Surrogate-model predictions

cubic Y2O3 [Ia-3], complex of Ge replacing an Y atom and La on the Y site | estimated HSE06 (remark: shallow levels aren't counted) | transition level above valence band (+2/+1): 0.41 eV